Estimated by a model fitted to DFT

C2/m CuAl(10-1) on R-3m RbLaO2(10-14) / estimated r2SCAN+rVV10 (remark: this method failed a lab check: work of separation) / work of separation 1.42 J/m²